A machine-learned model estimated all of the following values to approximate the stated functional; they are not calculations or measurements. Some random noise has been added.

Checked the ML-HSE06 defect-pair binding energy for an extra Ni atom between lattice sites next to interstitial H in germanium (remark: all defects neutral) and got 1.3 eV.
If ML-HSE06 is used for the complex formed when an extra Cl atom between lattice sites joins the Te4V cluster in Si, the resulting trapping energy (energy released when the neutral cluster binds one more neutral interstitial) is 0.94 eV.
For substitutional Pt on the Ge site and a single H interstitial in adjacent positions in the SiGe (F-43m) lattice, the ML-HSE06 binding energy (neutral pair relative to its separate neutral parts, positive if bound) is 1.8 eV.
Q: What is the ML-HSE06 complex binding energy (sum of the two neutral formation energies minus that of the neutral pair) for an extra Ni atom between lattice sites directly beside the Ru-on-Ge substitution in SiGe, ordered as zinc blende (the real alloy is random)? A: about 1.62 eV.
For O at a site normally held by Ge and Be occupying one Ge site side by side in germanium, we find the ML-HSE06 binding energy (separated minus paired, all defects neutral) to be 1.5 eV.
This section concerns SiGe containing the W interstitial and Be at a site normally held by Si as nearest neighbours, whose complex binding energy (sum of the two neutral formation energies minus that of the neutral pair) in ML-HSE06 is about 1.7 eV.
